Estimated by a model fitted to DFT

1. polar orthorhombic HfO2, Ti on Hf's site next to W on Hf's site: ML-predicted HSE06 (remark: shallow levels aren't counted) transition level for +1/0 relative to the VBM 3.49 eV